Throughout this document, values are a machine-learned model's estimates of what the named functional would produce, not calculations or measurements. Some random noise has been added.

For an interface holding F at an areal density of 8.6 nm^-2 between Ag(001) and MoB2(10-14) (rhombohedral MoB2 type) (remark: this method has passed no lab check, and failed one on pairs that react), the ML-estimated r²SCAN+rVV10 work of separation after relaxation is 1.05 J/m^2.
[ML-estimated DFT-r2SCAN] The relaxed work of separation for Ir(001) deposited over Al impurities at 1.1e15 cm⁻² on ZrO2-terminated BaZrO3(001) (cubic perovskite type) (remark: not checked against measurements) is 1.2 J/m^2.
For the TiAl(101)-on-TaN-terminated Ta2N(11-21) (ε-Fe2N type) interface carrying S at a coverage of 0.38 ML (remark: not checked against measurements), the separation energy per unit area (after relaxation, impurity kept on the side that minimizes the energy) expected from ML-estimated DFT-r2SCAN is 1.0 J/m^2.
For Rh(111) bonded to YF3(010) (β-YF3 type) with a sheet density of 9.9e14 O atoms per cm² in between (remark: this method failed a lab check: a work of adhesion's change between two substrates), the ML-estimated r²SCAN+rVV10 relaxed work of separation (impurity left on the energetically preferred surface) is 0.3 J/m^2.
This section concerns Os(0001) in contact with Pd2Si(11-21) (Fe2P type) across an interface containing a sheet density of 5.6e14 N atoms per cm² (remark: not checked against measurements), whose relaxed work of adhesion in ML-estimated DFT-r2SCAN is 1.66 J/m^2.
ML-estimated DFT-r2SCAN relaxed interfacial work of separation for the K(110)/Si-terminated La2SiO5(010) (X1 oxyorthosilicate type) boundary decorated with Cl impurities at 1.1e15 cm⁻² (remark: not checked against measurements): about 0.38 J/m^2.
The ML-estimated r²SCAN+rVV10 result for the film-substrate work of separation (including relaxation, with the impurity remaining on the surface where it is more stable) of Ca-terminated CaTiO3(010) (orthorhombic perovskite type) covered first with 7.7 atoms of S per square nanometre and then with Ag(111) (remark: this method failed a lab check: a work of adhesion's change between two substrates) is 0.8 J/m^2.
Within the ML-estimated r²SCAN+rVV10 approximation, the relaxed work of adhesion for the Au(111)/RuO2(110) (rutile type) interface with 6.8 atoms/nm² of O (remark: this method has passed no lab check, and failed one on pairs that react) takes the value about 1.3 J/m^2.
ML-estimated r²SCAN+rVV10 relaxed separation energy per unit area for Mo(110) on LaAlO3(10-14) (rhombohedral perovskite type) with 0.75 ML of S between them (remark: this method failed a lab check: a work of adhesion's change between two substrates): 0.5 J/m^2.
In this work, the interfacial work of separation for Tl(0001) deposited over 1.2e15 F atoms per square centimetre on MoSi2(101) (molybdenum disilicide type) (remark: not checked against measurements) at the ML-estimated DFT-r2SCAN level is 0.47 J/m^2.
Based on ML-estimated DFT-r2SCAN, the relaxed separation work for the Pt(001)/O-terminated PdCoO2(0001) (delafossite type) interface after the addition of Cl at 8.5 atoms per nm² (remark: not checked against measurements) is estimated at about 0.0 J/m^2.
In the ML-estimated r²SCAN+rVV10 description of a layer of Pt(111) on a substrate of YF3(010) (β-YF3 type) with 9.9 atoms of O per square nanometre sandwiched between them (remark: this method failed a lab check: a work of adhesion's change between two substrates), the relaxed separation work (lower of the values for leaving the impurity on the film or on the substrate) is about 0.4 J/m^2.
With ML-estimated r²SCAN+rVV10, the relaxed adhesion energy (work per area to split the interface, minimized over which surface keeps the impurity) for the Ru(0001)-on-TiSi2(010) (C54 structure) interface carrying C impurities at 4.9e14 cm⁻² (remark: this method has passed no lab check, and failed one on pairs that react) is 4.27 J/m^2.
Note on SrO(110) (rock salt type) covered first with Cl at a coverage of 0.82 ML and then with Ir(111) (remark: this method failed a lab check: a work of adhesion's change between two substrates): relaxed separation work with ML-estimated r²SCAN+rVV10 is 1.39 J/m^2.
With exchange and correlation described by ML-estimated r²SCAN+rVV10, the work of adhesion (energy per area to part the interface into relaxed surfaces, leaving the impurity where the energy is lower) for Sn(100) in contact with NbN(001) (rock salt type) across an interface containing 6.2e14 O atoms per square centimetre (remark: this method has passed no lab check, and failed one on pairs that react) is 0.8 J/m^2.
For the Tl(0001)/B-terminated TaB2(0001) (aluminium diboride type) boundary decorated with Cl impurities at 1.2e15 cm⁻² (remark: this method has passed no lab check, and failed one on pairs that react), the ML-estimated r²SCAN+rVV10 work of separation (relaxed, with the impurity staying on whichever surface gives the lower energy) is 0.5 J/m^2.
